A machine-learned model estimated all of the following values to approximate the stated functional; they are not calculations or measurements. Some random noise has been added.

Within the estimated HSE06 approximation, the binding energy (positive if they attract) (between neutral defects) for interstitial Zr next to interstitial Zr in wurtzite ZnO (P63mc) takes the value about -0.24 eV.
In this work, the binding energy of the complex (neutral defects, positive if bound) for P on Ga's site next to Se on O's site in β-Ga2O3 (C2/m) at the estimated HSE06 level is -0.88 eV.
At the estimated HSE06 level, the binding energy (drop in energy from two distant neutral defects to one neutral pair) for an adsorbed Pt atom in the first coordination shell of the Te-on-Se substitution in monolayer WSe2 is 0.3 eV.
Within estimated HSE06, the complex binding energy (neutral defects, isolated defects minus complex) for the Si_As-Tiᵢ complex in cubic BAs comes to about 2.2 eV.
The estimated HSE06 association energy for neutral pair from neutral constituents (positive means attraction) for a vacancy–Bi defect pair (VGa–BiGa) in CuAu-I ordered In₀.₅Ga₀.₅As (P4̄m2, alloy in an ordered configuration) is 2.2 eV.
Result for a vacancy on the Se sublattice as a nearest neighbour of Sr occupying one Mo site in monolayer MoSe2, estimated HSE06 level, binding energy (separated minus paired, all defects neutral): 3.03 eV.
